Surrogate-model predictions

film of TaSb2(20-1) [C2/m] on YGe(111) [Cmcm]; surrogate r2SCAN+rVV10; work per unit area to separate the interface into two free surfaces 1.49 J/m^2
Pmmn Cu3Sn(100) on I-42d CuInSe2(101); surrogate r2SCAN+rVV10 (remark: this method failed a lab check: work of separation); work per unit area to separate the interface into two free surfaces 0.95 J/m^2
film of Ge(110) [Fd-3m] on Sr3GeO(100) [Pnma]; surrogate r2SCAN+rVV10; work per unit area to separate the interface into two free surfaces 1.62 J/m^2
film of Ta2N(10-10) [P-31m] on LaZn5(0001) [P6/mmm]; surrogate r2SCAN+rVV10; work per unit area to separate the interface into two free surfaces 2.97 J/m^2
film of MgBr2(0001) [P-3m1] on SbI3(0001) [R-3]; surrogate r2SCAN+rVV10; work per unit area to separate the interface into two free surfaces 0.17 J/m^2
film of Cu15Si4(110) [I-43d] on HfTe5(021) [Cmcm]; surrogate r2SCAN+rVV10; work per unit area to separate the interface into two free surfaces 1.34 J/m^2
film of ZrMo2(110) [Fd-3m] on BaPd(010) [Cmcm]; surrogate r2SCAN+rVV10; work per unit area to separate the interface into two free surfaces 1.93 J/m^2
film of Ti(0001) [P6_3/mmc] on Zn2V2O7(021) [C2/m]; surrogate r2SCAN+rVV10 (remark: this method failed a lab check: work of separation); work per unit area to separate the interface into two free surfaces 4.28 J/m^2
film of MgB2(10-11) [P6/mmm] on PtGe2(110) [Pnnm]; surrogate r2SCAN+rVV10; work per unit area to separate the interface into two free surfaces 2.31 J/m^2
Sn(100) on Ti-ended Ti2SC(0001) (211 MAX structure); surrogate r2SCAN+rVV10 (remark: this method has passed no lab check, and failed one on pairs that react); reversible work per unit area to separate the interface into two free surfaces 3.47 J/m^2
film of SnO2(101) [P4_2/mnm] on NdBO3(011) [Pnma]; surrogate r2SCAN+rVV10; work per unit area to separate the interface into two free surfaces 1.42 J/m^2
film of TiAlN2(110) [P4/mmm] [rock salt (100)] on GeTe(100) [Fm-3m]; surrogate r2SCAN+rVV10 (remark: this method failed a lab check: work of separation); work per unit area to separate the interface into two free surfaces 1.26 J/m^2